F vacancy in Na5Nd4Si4O16F (I-4) was studied in ML-HSE06 hybrid DFT (remark: further charges may be stable; 4f levels left out), where its (-/0) thermodynamic transition level above the valence band edge equals 5.82 eV. A zinc vacancy in tetragonal WZnNF5 (#75) was studied in ML-HSE06 hybrid DFT (remark: further charges may be stable), where its (-/0) thermodynamic transition level above the valence band edge equals 1.76 eV. Within ML-r2SCAN with HSE06 band edges, F on O's site in Au3ScO6 (P-1) (remark: further charges may be stable) is found to have a (-/0) thermodynamic transition level above the valence band edge of 2.19 eV. Within ML-r2SCAN with HSE06 band edges, a rhodium interstitial in rhombohedral RhLiSe2 (#166) (remark: further charges may be stable) is found to have a (-/0) thermodynamic transition level above the valence band edge of 1.13 eV. Antisite phosphorus on the tin sublattice in tetragonal SnZnP2 (#122) was studied in ML-r2SCAN with HSE06 band edges (remark: further charges may be stable), where its (-/0) thermodynamic transition level above the valence band edge equals 1.54 eV. Within ML-r2SCAN+rVV10 with HSE06 band edges, a boron-on-silicon substitution in tetragonal CdAg2SiTe4 (#121) (remark: further charges may be stable) is found to have a (-/0) thermodynamic transition level above the valence band edge of 0.07 eV. Within ML-DD-RSH-CAM, antisite sulfur on the aluminum sublattice in monoclinic Al2S3 (#9) (remark: further charges may be stable) is found to have a (-/0) thermodynamic transition level above the valence band edge of 1.40 eV. A silicon-on-boron substitution in orthorhombic BPS4 (#23) was studied in ML-HSE06 hybrid DFT (remark: further charges may be stable), where its (-/0) thermodynamic transition level above the valence band edge equals 2.39 eV. Within ML-r2SCAN+rVV10 with HSE06 band edges, a gallium-on-silicon substitution in trigonal Al2Y6SiS14 (#143) (remark: further charges may be stable) is found to have a (-/0) thermodynamic transition level above the valence band edge of 0.39 eV. Within ML-HSE06 hybrid DFT, an iron-on-dysprosium substitution in hexagonal Dy2O3 (remark: further charges may be stable; 4f levels left out) is found to have a (-/0) thermodynamic transition level above the valence band edge of 2.55 eV. Within ML-r2SCAN with HSE06 band edges, a lithium-on-mercury substitution in triclinic HgMgS2 (#1) (remark: further charges may be stable) is found to have a (-/0) thermodynamic transition level above the valence band edge of 0.55 eV. A magnesium-on-aluminum substitution in monoclinic Al2Na7Sb5 (#11) was studied in ML-HSE06 hybrid DFT (remark: further charges may be stable), where its (-/0) thermodynamic transition level above the valence band edge equals 0.06 eV.